The numbers that follow are not calculations or measurements: all are machine-learned estimates of what the specified method would give. Some random noise has been added.

In the case of SiGe, ordered as zinc blende (the real alloy is random) containing Ta occupying one Si site and an extra Mn atom between lattice sites as nearest neighbours, the pair binding strength (energy by which the neutral pair lies below its separate neutral constituents) from ML-estimated HSE06 is 1.3 eV.
With the ML-estimated HSE06 functional, the neutral-pair binding energy (positive when the pair is more stable than its separate neutral parts) for Ag on the Ge sublattice directly beside Pd on a host lattice site in Ge (Fd-3m) works out to 0.76 eV.
The predicted vacancy-dopant cluster binding energy (amount by which the neutral cluster lies below all its isolated neutral parts) for a monovacancy with two Be and two C substituted in its first shell in Ge, using ML-estimated HSE06, is 1.5 eV.
For the vacancy-centred Ge3V cluster in Si with interstitial Mn attached, the interstitial detachment energy (cost of moving the added interstitial far from the cluster, all species neutral) at the ML-estimated HSE06 level of theory is 3.4 eV.
For Zr at an interstitial site and one Ge atom in place of a host Si atom on neighbouring sites in Si (Fd-3m), the ML-estimated HSE06 pairing energy (isolated neutral defects minus neutral pair, positive if bound) is 0.25 eV.
Question: For the Ni_Ge substitutional defect and one Cu atom in an interstitial position on neighbouring sites in Ge (Fd-3m), what is the neutral-pair binding energy (positive when the pair is more stable than its separate neutral parts) in ML-estimated HSE06? Answer: 1.1 eV.
In the ML-estimated HSE06 description of the complex formed when interstitial Ru joins a vacancy whose nearest neighbours include one Zn in silicon, the incremental binding energy (separate cluster and interstitial minus the combined complex, all neutral) is about 3.6 eV.
Within the ML-estimated HSE06 approximation, the binding energy (energy released when two neutral defects form a neutral pair) for the nearest-neighbour pair of the Se_Si substitutional defect and Na on the Ge sublattice in SiGe, ordered as zinc blende (the real alloy is random) takes the value about 3.3 eV.
The entry for the nearest-neighbour configuration of O occupying one Si site and the Br_Ge substitutional defect in SiGe (F-43m) records the ML-estimated HSE06 neutral complex binding energy as 2.42 eV.
The ML-estimated HSE06 prediction for the pair binding energy (energy of the isolated neutral defects minus that of the neutral pair) of Co substituting for Ge immediately neighbouring substitutional Ca in germanium is 1.7 eV.
With ML-estimated HSE06, the neutral-pair binding energy for the In-on-Si substitution as a nearest neighbour of one Zn atom in place of a host Ge atom in SiGe, ordered as zinc blende (the real alloy is random) is 0.20 eV.
The predicted trapping energy (energy released when the neutral cluster binds one more neutral interstitial) for silicon containing an interstitial Pt atom attached to a complex of one vacancy and two Be on adjoining lattice sites, using ML-estimated HSE06, is 3.87 eV.
ML-estimated HSE06 pair binding energy (energy of the isolated neutral defects minus that of the neutral pair) for one Be atom in place of a host Si atom with a single O atom replacing Si as its nearest neighbour in Si: 2.1 eV.
